Surrogate-model predictions

Crystal	Space group	System	Functional	Remark	Result
cubic BN	-	Ge_B-V_B pair	ML-HSE06	shallow levels aren't counted	transition level above valence band (+1/0) 1.21 eV
m-HfO2	-	vanadium interstitial adjacent to a Hf-on-O antisite	surrogate HSE06	shallow levels aren't counted	(2-/-) double acceptor level above the valence band 5.17 eV
ZrO2	-	Cd atom at an interstitial site in charge state 0, tetragonal	ML-estimated r2SCAN	-	rate-limiting migration barrier 1.23 eV
rock-salt MgO	-	Na_Mg-Ni_i pair	ML-estimated HSE06	shallow levels aren't counted	transition level above valence band (+2/+1) 0.93 eV
cubic calcium fluoride	-	pair made of Hf on the Ca site and vanadium in an interstitial position	ML-predicted hybrid DFT (HSE06)	-	pairing energy (Hf_Ca⁰ + vanadiumᵢ¹⁻ ⇌ (Hf_Ca–vanadiumᵢ)¹⁻, positive = bound) 1.14 eV
AlN	P63mc	interstitial Ta atoms, q = +3, wurtzite	ML-predicted r2SCAN	-	rate-limiting migration barrier 1.75 eV
beta-Ga2O3	-	In_Ga-Re_Ga pair	ML-predicted HSE06	shallow levels aren't counted	CBM-referenced depth of ε(+2/+1) 1.7 eV
diamond cubic Si	Fd-3m	Te on the Si sublattice as a nearest neighbour of the Fe_i defect	ML-predicted HSE06	-	E_B (neutral) 0.43 eV
θ-Al2O3	C2/m	Sc on the Al sublattice paired with Hf substituting for Al at nearest-neighbour distance	estimated HSE06	-	binding energy of the -1 complex 0.61 eV
SiGe, ordered as zinc blende (the real alloy is random)	-	substitutional beryllium on the silicon sublattice next to an extra, interstitial lithium atom	estimated HSE06	-	binding energy of the complex formed via Be_Si(-2) + Li_i(+1) → Be_Si–Li_i(-1) 0.83 eV
hexagonal La2O3	P-3m1	S_O substitutional defect and one Sr atom in place of a host La atom on neighbouring sites	surrogate HSE06	-	pair binding energy (S_O(+4) + Sr_La(-1) → S_O–Sr_La(+3)) 1 eV
cubic BAs	-	F_As-Zr_B pair	ML-predicted HSE06	-	binding energy (positive if they attract) (Fermi level at the conduction band's bottom) 2.96 eV
4H-SiC	P6_3mc	Ti-for-Si substitution next to a vanadium-for-C substitution	estimated HSE	shallow levels aren't counted	transition level below conduction band (0/-1) 0.54 eV
bixbyite In2O3	Ia-3	one Cd atom in place of a host In atom in the first coordination shell of Ga on the O sublattice	ML-HSE06	-	E_B (neutral) 2.54 eV
diamond-cubic Ge	-	complex of a single Cr atom replacing Ge and a single H interstitial at nearest-neighbour separation	ML-HSE06	shallow levels aren't counted	position of the +1/-1 level above the VBM 0.44 eV
zinc-blende ZnS	-	interstitially diffusing Ga with charge +3	estimated HSE06	-	activation energy for migration 1.36 eV
InP	F-43m	N migration by the interstitial mechanism, zinc-blende, charge +2	estimated r2SCAN	-	rate-limiting migration barrier 1.54 eV
Hf0.5Zr0.5O2 in hafnia's polar orthorhombic form, with Hf and Zr in alternate (001) planes	-	Cd_Zr-F_O pair	ML-estimated HSE06	-	binding energy of the 0 complex 0.56 eV
InGaZnO4	P2/m	substitutional nitrogen on the oxygen sublattice beside iron replacing a zinc atom, an ordered alloy	estimated HSE06	-	binding energy in the neutral charge state 0.83 eV
wurtzite GaN	-	gallium vacancy paired with an oxygen interstitial	surrogate HSE06	-	binding energy of the pair in charge state -3 1.23 eV
rhombohedral LaAlO3	-	interstitially diffusing Sb in charge state +3	ML-HSE06	-	activation energy for migration 1.77 eV
α-quartz SiO2	-	Mg_Si-Sr_Si complex	estimated HSE06	-	binding energy (positive if they attract) (between neutral defects) 4.14 eV
fcc Au	-	Bi_Au–V_Au pair	ML-predicted r2SCAN	-	migration enthalpy 1.06 eV
Cu2O	Pn-3m	interstitial In diffusion, cuprite, charge +3	surrogate r2SCAN	-	hopping barrier for long-range diffusion 0.74 eV